ML estimates (not calculations)

Task: estimate the ML-r²SCAN+rVV10 shifted to the HSE06 gap result for KRb3Se2S8 (C2/m, no. 12).
Answer: maximum theoretical PV efficiency for a 0.5-micrometer-thick absorber (direct absorption only) 9.0 %

Task: estimate the ML-r²SCAN shifted to the HSE06 gap with spin–orbit coupling result for Rb4Au2PbSn (Amm2, no. 38).
Answer: maximum theoretical PV efficiency for a 0.5-micrometer-thick absorber (direct absorption only) 15.7 %

Q: What does ML-r²SCAN shifted to the HSE06 gap give for RaSrMgWO6 (F-43m, no. 216)?
A: The maximum theoretical PV efficiency for a 0.5-micrometer-thick absorber (direct absorption only) is 0.0 %.

Q: What does ML-r²SCAN+U shifted to the HSE06 gap give for Mg8CoNiO10 (P-1)?
A: The maximum theoretical PV efficiency for a 0.5-micrometer-thick absorber (direct absorption only) is 0.1 %.

Q: What does ML-r²SCAN+rVV10 shifted to the HSE06 gap give for C8H10KNO6S (P-1, no. 2)?
A: The maximum theoretical PV efficiency for a 0.5-micrometer-thick absorber (direct absorption only) is 0.2 %.

Task: estimate the ML-r²SCAN shifted to the HSE06 gap with spin–orbit coupling result for KIrPbP6 (F-43m, no. 216).
Answer: maximum theoretical PV efficiency for a 0.5-micrometer-thick absorber (direct absorption only) 14.8 %

Task: estimate the ML-r²SCAN+rVV10 shifted to the HSE06 gap result for Ge7H8N4S (P21, no. 4).
Answer: maximum theoretical PV efficiency for a 0.5-micrometer-thick absorber (direct absorption only) 1.8 %

Q: What does ML-r²SCAN+U shifted to the HSE06 gap give for Cs3In(O2)3 (R32, no. 155)?
A: The maximum theoretical PV efficiency for a 0.5-micrometer-thick absorber (direct absorption only) is 0.0 %.

Task: estimate the ML-r²SCAN shifted to the HSE06 gap result for RbMg3(HPO4)2(PO4) (C2/c, no. 15).
Answer: maximum theoretical PV efficiency for a 0.5-micrometer-thick absorber (direct absorption only) 0.1 %

Q: What does ML-r²SCAN+rVV10 shifted to the HSE06 gap give for C29H33BNO2P (P1, no. 1)?
A: The maximum theoretical PV efficiency for a 0.5-micrometer-thick absorber (direct absorption only) is 0.0 %.

Q: What does ML-r²SCAN shifted to the HSE06 gap give for Cs3Sr5Si3IF8 (Cc, no. 9)?
A: The maximum theoretical PV efficiency for a 0.5-micrometer-thick absorber (direct absorption only) is 21.3 %.

Task: estimate the ML-r²SCAN shifted to the HSE06 gap result for RbPt2S3 (R-3m, no. 166).
Answer: maximum theoretical PV efficiency for a 0.5-micrometer-thick absorber (direct absorption only) 18.8 %

Q: What does ML-r²SCAN+U shifted to the HSE06 gap give for Ti5As(TaO4)6 (P1, no. 1)?
A: The maximum theoretical PV efficiency for a 0.5-micrometer-thick absorber (direct absorption only) is 16.3 %.

Q: What does ML-r²SCAN+U+rVV10 shifted to the HSE06 gap give for YTl3CuBr10 (C2)?
A: The maximum theoretical PV efficiency for a 0.5-micrometer-thick absorber (direct absorption only) is 25.6 %.

Q: What does ML-r²SCAN+rVV10 shifted to the HSE06 gap give for Ta(O2)F5 (Imm2, no. 44)?
A: The maximum theoretical PV efficiency for a 0.5-micrometer-thick absorber (direct absorption only) is 0.2 %.

Task: estimate the ML-r²SCAN shifted to the HSE06 gap result for TaNbB2O8 (Pbcn, no. 60).
Answer: maximum theoretical PV efficiency for a 0.5-micrometer-thick absorber (direct absorption only) 0.1 %